Formula	Space group	Method	Remark	ω_max(Γ) [1/cm]
Cs6HgSe4	P6_3mc, #186	ML-r²SCAN+rVV10	without LO-TO splitting	149
C32H28Cl4CuN6O2	P-1, #2	ML-DFT-r2SCAN	without LO-TO splitting	3486